A machine-learned model estimated all of the following values to approximate the stated functional; they are not calculations or measurements. Some random noise has been added.

Within estimated hybrid DFT (HSE06), the defect binding energy (pair and separate parts all uncharged, positive means bound) for the nearest-neighbour pair of an adsorbed copper atom and substitutional silicon on the W site in WS<sub>2</sub> monolayer comes to 2.3 eV.
The estimated hybrid DFT (HSE06) number for the binding energy (positive if they attract) (between neutral defects) of N on C's site next to Pt on C's site in C (Fd-3m) is about 4.2 eV.
The binding energy (positive if they attract) (between neutral defects) for Li on C's site next to interstitial Cr in C (Fd-3m), according to estimated hybrid DFT (HSE06), is 8.4 eV.
The estimated hybrid DFT (HSE06) functional places the E_bind (neutral defects, positive if bound) for interstitial H next to interstitial Mo in rutile SnO2 (P42/mnm) at 0.30 eV.
Here the binding energy (positive if they attract) (between neutral defects) for a nearest-neighbor Fe_{Zn}–Na_{i} pair in ZnTe is given by estimated hybrid DFT (HSE06) as 0.7 eV.
This section concerns N on Te's site next to interstitial Mn in zinc-blende CdTe (F-43m), whose Eb (neutral defects, > 0 is attractive) in estimated hybrid DFT (HSE06) is 3.0 eV.
Based on estimated hybrid DFT (HSE06), the Eb for neutral pair from neutral constituents (energy released on pairing) for interstitial Fe paired with interstitial B in HfSiO4 (I41/amd, #141) is estimated at 0.4 eV.
For the binding energy for the sulfur adatom paired with an adsorbed niobium atom at nearest-neighbour distance in WSe<sub>2</sub> monolayer (remark: all defects neutral), the estimated hybrid DFT (HSE06) value is about 2.69 eV.
Note on the Zn interstitial next to Br incorporated on the S sublattice in 2H-tungsten disulphide (P63/mmc): E_b (neutral pair from neutral constituents, isolated defects minus complex) with estimated hybrid DFT (HSE06) is about 0.4 eV.
For the Nb–Cd complex (Nb_i–Cd_In) in CuAu-I ordered As2GaIn (ordered alloy structure), the binding energy for neutral defects (> 0 is attractive) at the estimated hybrid DFT (HSE06) level of theory is 1.3 eV.
The predicted binding energy (positive if they attract) (between neutral defects) for the vacancy-rhenium pair (V_S–Re_Mo) in molybdenite (MoS2) (P63/mmc), using estimated hybrid DFT (HSE06), is 0.73 eV.
For one zirconium atom adsorbed on the sheet and the silicon-on-Mo substitution side by side in MoTe<sub>2</sub> monolayer, the estimated hybrid DFT (HSE06) neutral-state binding energy is 3.54 eV.
When C on La's site next to N on O's site in hexagonal La2O3 (P-3m1) is treated with estimated hybrid DFT (HSE06), the binding energy (positive if they attract) (between neutral defects) is 3.52 eV.
For a pair made of copper substituting for boron and magnesium substituting for boron in BN (F-43m, #216), the estimated hybrid DFT (HSE06) binding energy E_b (neutral pair from neutral constituents, energy cost of separating the pair) is 0.5 eV.
Note that the estimated hybrid DFT (HSE06) association energy (neutral defects, positive if bound) for a complex of Ru at the Ge position and Cu at the Ge position (RuGe–CuGe) in α-quartz germanium(IV) oxide (P3121, #152) is about 2.6 eV.
In this work, the binding energy of the complex for neutral pair from neutral constituents (energy released on pairing) for the Te-Pt pair (Te_{O}–Pt_{Hf}) in HfO4Zr (Pc, monoclinic, compositionally ordered alloy) at the estimated hybrid DFT (HSE06) level is 2.0 eV.
Modelling the V_Hf-C_O associate in zircon-type HfSiO4 with estimated hybrid DFT (HSE06), one finds that the complex binding energy for neutral pair from neutral constituents (isolated defects minus complex) is 5.8 eV.
